Surrogate-model predictions

* Rh(001) on Al2SiO5(001) (andalusite structure): ML-predicted r2SCAN+rVV10 (remark: this method failed a lab check: a work of adhesion's change between two substrates) work of separation 1.21 J/m²